Surrogate-model predictions

Crystal	Case	Method	Result
monoclinic hafnium(IV) oxide	(Ti(Hf)–Hfᵢ) defect complex	estimated DFT-HSE06	complex binding energy (positive if bound) for neutral defects 2.66 eV
alpha-aluminum(III) oxide	(Be(Al)–Fe(Al)) defect complex	ML-estimated DFT-HSE06	complex binding energy (positive if bound) for (Be(Al)-Fe(Al)) (q = +3) formed from Be(Al) (q = +1) + Fe(Al) (q = +2) -0.28 eV